Output of a DFT surrogate:

We ran ML-r2SCAN, quasi-harmonic to first order on O16PbTi7 (P1) and found that its mean linear thermal expansion coefficient at 300 K from r2SCAN is 7.5 ×10⁻⁶ K⁻¹.

We ran ML-DFT (r2SCAN) on Na4Nb2O7 (P-3m1) (remark: without LO-TO splitting) and found that its top zone-centre optical mode is 907 cm^-1.

We ran ML-DFT (r2SCAN) on Zr4MnNi (P-62m) and found that its free-carrier plasma frequency is 2.34 eV.

We ran ML-r2SCAN+U on Dy2O7V2 (Fd-3m) and found that its mh* is 5.7 m_0.

We ran ML-DFT (r2SCAN) on FeO12S2Sb2V (P-1) and found that its modulus of rigidity is 27.8 GPa.

We ran ML-r2SCAN+U+rVV10 on K2LaUVBi2Cl10 (I4/m) and found that its predicted band gap is 1.25 eV.

We ran ML-r2SCAN+U on STi(BO3)2 (Cc) and found that its modulus of rigidity is 27.8 GPa.

When the Cd2CuGaTe4(102) surface (I-4) is calculated with ML-DFT (r2SCAN), the surface energy is 0.33 J m-2.

We ran ML-r2SCAN+rVV10 on I41/a SrAu2O4(110) on F-43m GaAs(110) (remark: this method failed a lab check) and found that its work of separation is 1.98 J m-2.

We ran ML-DFT (r2SCAN) on the strontium carbide(001) surface (I4/mmm) (from the bulk band edges) and found that its ionization potential (IP) is 5.72 eV.

We ran ML-r2SCAN with HSE06 band edges on Se vacancy in ZnBe3Se4 (Pmn21) (in the growth that favours it most) (remark: further charges may be stable) and found that its formation energy with the Fermi level at midgap is 2.59 eV.

When the Cl9Cs3Nb2(0001) surface (P63/mmc) (from the bulk band edges) is calculated with ML-hybrid DFT (HSE06), the ionization potential (IP) is 4.67 eV.

When the (101) surface of CeIr2Si (I41/amd) is calculated with ML-DFT-LDA, the WF is 3.46 eV.

When CrFr5HO5 (C2/m) is calculated with ML-DFT (r2SCAN), the ε∞ is 3.26.

When Ga6Mn6Y (Cmm2) is calculated with ML-DFT (r2SCAN), the E_form is -0.28 eV atom⁻¹.

We ran ML-DFT (r2SCAN) on Ag3AlAs6Co2Na10 (Imm2) and found that its mh* is 1.18 m_0.